PbGa$_{2}$S$_{4}$ in No. 70 (at 300 kelvin) was studied in ML-r2SCAN+rVV10, where its κ$_{L}$ (isotopically pure) equals 1.01 W/(m K). Within ML-HSE06, the (10-1) face of BiGa(BO$_{3}$)$_{2}$ in No. 5 (from the bulk band edges) is found to have an ionisation energy of 8.69 eV. C18H20CoN6O8 in P-1 was studied in ML-r2SCAN+rVV10, where its m$_{h}$* equals 23.3 m_e. Within ML-r²SCAN, amorphous Zr56B37Co7 (remark: a learned potential made the glass) is found to have a formation energy E$_{f}$ of -0.31 eV per atom. Within ML-r²SCAN, Tb$_{2}$N$_{2}$Te in No. 139 is found to have an electronic dielectric constant of 9.6. Within ML-PBEsol, Ti$_{4}$Mn$_{2}$CoSn in No. 156 is found to have an incompressibility of 167 GPa. Within ML-r2SCAN with HSE06 band edges, a Li interstitial in AgInW$_{2}$O$_{8}$ in No. 13 (remark: further charges may be stable) is found to have an ε(+/0) − E$_{v}$ of 2.95 eV. The (001) face of Ba$_{2}$TiTa$_{2}$N$_{6}$ in No. 139 was studied in ML-r²SCAN, where its ionisation energy equals 1.67 eV. BL La$_{2}$SbI$_{2}$ was studied in ML-r2SCAN+rVV10 (remark: this method failed a lab check), where its work of adhesion equals 0.204 J/m2. S on the Zn site in ZnS in No. 186 was studied in ML-HSE06 (remark: further charges may be stable), where its ε(0/−) − E$_{v}$ equals 2.03 eV. A native Sr interstitial in Sr$_{5}$Ta$_{4}$O$_{15}$ in No. 164 (in the growth regime where the defect forms most readily) was studied in ML-r2SCAN with HSE06 band edges (remark: further charges may be stable), where its energy of defect formation with the Fermi level at the gap centre equals 1.03 eV. Within ML-r²SCAN, CaPt$_{2}$Al$_{9}$ in No. 141 is found to have a plasma frequency ω$_{p}$ of 3.22 eV.